Properties predicted by machine learning for possibly hypothetical materials:

Task: estimate the ML-r²SCAN result for SrGdLuSe2S2 (Immm).
Answer: mean lattice thermal conductivity with one isotope of each element at 300 K by the Boltzmann equation in r2SCAN 3.7 W/(m K)

Q: What does ML-r²SCAN give for CaZnO2 (Pna21) (at 300 K)?
A: The isotopically pure lattice thermal conductivity is 6.7 W/(m K).

Q: What does ML-r²SCAN+U give for Ba24OsV7O40 (I-4m2) (at 300 K)?
A: The isotopically pure lattice thermal conductivity is 1.09 W/(m K).

Q: What does ML-r²SCAN give for Ra3WO6 (Fm-3m) (temperature: 300)?
A: The mean lattice thermal conductivity with one isotope of each element at 300 K by the Boltzmann equation in r2SCAN is 1.78 W/(m K).

Q: What does ML-r²SCAN give for Li4P2S6 (lithium hexathiohypodiphosphate) (P-3m1) (at 300 K)?
A: The isotopically pure lattice thermal conductivity is 1.86 W/(m K).

Q: What does ML-r²SCAN give for Li7VAg2B12O25 (P-1) (temperature: 300)?
A: The mean lattice thermal conductivity with one isotope of each element at 300 K by the Boltzmann equation in r2SCAN is 1.56 W/(m K).

Q: What does ML-r²SCAN give for SrGa2P2 (Imma) (at 300 K)?
A: The isotopically pure lattice thermal conductivity is 6.1 W/(m K).

Task: estimate the ML-r²SCAN result for AcGaZrO5 (C2/c) (temperature: 300).
Answer: mean lattice thermal conductivity with one isotope of each element at 300 K by the Boltzmann equation in r2SCAN 3.3 W/(m K)

Q: What does ML-r²SCAN+rVV10 give for YSi3O (P-3m1) (temperature: 300)?
A: The mean lattice thermal conductivity with one isotope of each element at 300 K by the Boltzmann equation in r2SCAN is 20.3 W/(m K).

Task: estimate the ML-r²SCAN result for Ga2Mo3O12 (R-3) (at 300 K).
Answer: isotopically pure lattice thermal conductivity 1.42 W/(m K)

Q: What does ML-r²SCAN give for Cu2BeGeSe3S (C2/c)?
A: The mean lattice thermal conductivity with one isotope of each element at 300 K by the Boltzmann equation in r2SCAN is 6.8 W/(m K).

Task: estimate the ML-r²SCAN+rVV10 result for ZnSbCl7 (P-1) (at 300 K).
Answer: isotopically pure lattice thermal conductivity 0.59 W/(m K)

Task: estimate the ML-r²SCAN result for NaTa3O8 (C2/c) (at 300 K).
Answer: isotopically pure lattice thermal conductivity 3.5 W/(m K)

Task: estimate the ML-r²SCAN+D4 result for IrSiS (P-1).
Answer: mean lattice thermal conductivity with one isotope of each element at 300 K by the Boltzmann equation in r2SCAN 29.3 W/(m K)

Q: What does ML-r²SCAN give for Tm10Th2Sn2S25 (C2) (at 300 K)?
A: The isotopically pure lattice thermal conductivity is 1.77 W/(m K).

Q: What does ML-r²SCAN+rVV10 give for Cs3Mg10B3Se4O12 (P3m1) (at 300 K)?
A: The isotopically pure lattice thermal conductivity is 3.09 W/(m K).

Task: estimate the ML-r²SCAN result for Sr5BeSn2As6P2 (Pbam) (at 300 K).
Answer: isotopically pure lattice thermal conductivity 2.05 W/(m K)

Task: estimate the ML-r²SCAN+U result for AgNiFeSnO5 (Pmn21) (at 300 K).
Answer: isotopically pure lattice thermal conductivity 5.6 W/(m K)

Q: What does ML-r²SCAN give for BaTb2MnS5 (Pnma) (at 300 K)?
A: The isotopically pure lattice thermal conductivity is 1.61 W/(m K).

Q: What does ML-r²SCAN+rVV10 give for RbNaIn4Cu2Se8 (Cmc21)?
A: The mean lattice thermal conductivity with one isotope of each element at 300 K by the Boltzmann equation in r2SCAN is 0.79 W/(m K).

Task: estimate the ML-r²SCAN+U result for K2V3P2RuO13 (P212121) (at 300 K).
Answer: isotopically pure lattice thermal conductivity 1.36 W/(m K)

Q: What does ML-r²SCAN+rVV10 give for Ba5Fe4MoO13 (Fdd2)?
A: The mean lattice thermal conductivity with one isotope of each element at 300 K by the Boltzmann equation in r2SCAN is 2.82 W/(m K).

Task: estimate the ML-r²SCAN result for GeWO5 (I4/mmm) (at 300 K).
Answer: isotopically pure lattice thermal conductivity 12.3 W/(m K)

Q: What does ML-r²SCAN give for Tl2WO6 (Pnnm) (at 300 K)?
A: The isotopically pure lattice thermal conductivity is 3.19 W/(m K).